Machine-learning estimates, not calculations

[ML-predicted r²SCAN+rVV10] Ca2AsI (0001) (R-3m)/boron nitride (111)B (F-43m): W_sep = 0.3 J/m²
[ML-predicted r²SCAN+rVV10] scandium trialuminide (111) (Pm-3m)/silica (101) (I-42d) (remark: this method failed a lab check: work of separation): W_sep = 2.1 J/m²
[ML-predicted r²SCAN+rVV10] rhodium (111) (Fm-3m)/BaCu2O2 (100) (I41/amd) (remark: this method failed a lab check: work of separation): W_sep = 1.6 J/m²
[ML-predicted r²SCAN+rVV10] calcium molybdate (001) (I41/a)/gallium nitride (10-10) (P63mc): W_sep = 0.9 J/m²
[ML-predicted r²SCAN+rVV10] tantalum (111) (Im-3m)/ruthenium (10-11) (P63/mmc): W_sep = 5.5 J/m²
[ML-predicted r²SCAN+rVV10] PdCoO2 (01-15) (R-3m)/Y5Si3 (0001) (P63/mcm): W_sep = 4 J/m²
[ML-predicted r²SCAN+rVV10] bismuth oxyselenide (101) (I4/mmm)/lithium nitride (11-20) (P6/mmm): W_sep = 1.9 J/m²
[ML-predicted r²SCAN+rVV10] P63/mmc Nb2AlC(0001) on P42/nmc ZrO2(101) (remark: this method failed a lab check: work of separation): W_sep = 2.2 J/m²
[ML-predicted r²SCAN+rVV10] SrHg (110) (Pm-3m)/yttrium scandate (001) (Pnma) (remark: this method failed a lab check: work of separation): W_sep = 1.4 J/m²
[ML-predicted r²SCAN+rVV10] NbIr3 (110) (Pm-3m)/niobium disilicide (10-10) (P6222): W_sep = 6.4 J/m²
[ML-predicted r²SCAN+rVV10] diniobium carbide (100) (Pnma)/niobium diantimonide (10-1) (C2/m): W_sep = 2.3 J/m²
[ML-predicted r²SCAN+rVV10] hafnium dihydride (101) (I4/mmm)/niobium diboride (10-11) (P6/mmm): W_sep = 3 J/m²
[ML-predicted r²SCAN+rVV10] barium telluride (100) (Fm-3m)/HZO (001) (P21) [ferroelectric hafnia (100)]: W_sep = 0.9 J/m²
[ML-predicted r²SCAN+rVV10] TbMg (100) (Pm-3m)/vanadium (111) (Im-3m): W_sep = 3.2 J/m²
[ML-predicted r²SCAN+rVV10] Hf3Te2 (001) (I4/mmm)/SRO (100) (Pnma): W_sep = 0.5 J/m²
[ML-predicted r²SCAN+rVV10] gold (111) (Fm-3m)/zirconium silicon sulfide (001) (P4/nmm): W_sep = 0.9 J/m²
[ML-predicted r²SCAN+rVV10] P-3m1 SrMg2Bi2(0001) on R-3m Sr3P2O8(0001): W_sep = 0.7 J/m²
[ML-predicted r²SCAN+rVV10] ScPtSb (110) (F-43m)/strontium dialuminate (001) (C2/c): W_sep = 1.7 J/m²
[ML-predicted r²SCAN+rVV10] Fd-3m SrPd2(100) on I4/mcm Cr5B3(101): W_sep = 3.2 J/m²
[ML-predicted r²SCAN+rVV10] P4/mmm FePt(100) on Pm-3m NbRh3(100): W_sep = 5.2 J/m²
[ML-predicted r²SCAN+rVV10] vanadium diboride (10-11) (P6/mmm)/copper indium sulfide (110) (I-42d) (remark: this method failed a lab check: work of separation): W_sep = 1.2 J/m²
[ML-predicted r²SCAN+rVV10] V3B4 (112) (Immm)/barium tungstate (101) (I41/a) (remark: this method failed a lab check: work of separation): W_sep = 0.7 J/m²
[ML-predicted r²SCAN+rVV10] Cmcm BaPdS2(110) on I-42d CuAlSe2(101): W_sep = 0.6 J/m²
[ML-predicted r²SCAN+rVV10] La4Ti3O12 (0001) (R-3)/lithium niobite (0001) (P63/mmc): W_sep = 1.6 J/m²
[ML-predicted r²SCAN+rVV10] palladium silicide (11-21) (P-62m)/TbMg (111) (Pm-3m): W_sep = 2.8 J/m²
[ML-predicted r²SCAN+rVV10] yttrium scandate (001) (Pnma)/aluminum arsenide (110) (F-43m): W_sep = 2 J/m²
[ML-predicted r²SCAN+rVV10] zirconium dihydride (112) (I4/mmm)/aluminum arsenide (110) (F-43m) (remark: this method failed a lab check: work of separation): W_sep = 1.4 J/m²
[ML-predicted r²SCAN+rVV10] LaNi2 (110) (Fd-3m)/YbIn (100) (Pm-3m): W_sep = 2.5 J/m²
[ML-predicted r²SCAN+rVV10] trititanium aluminide (10-10) (P63/mmc)/gold (100) (Fm-3m): W_sep = 3.9 J/m²
[ML-predicted r²SCAN+rVV10] Ru2Si (001) (Pnma)/niobium arsenide (001) (I41md): W_sep = 4.6 J/m²
[ML-predicted r²SCAN+rVV10] ThIr5 (10-10) (P6/mmm)/HZO (001) (P-1) [baddeleyite (001)] (remark: this method failed a lab check: work of separation): W_sep = 2.4 J/m²
[ML-predicted r²SCAN+rVV10] Zr5Al3C (0001) (P63/mcm)/MgAg (111) (Pm-3m): W_sep = 3 J/m²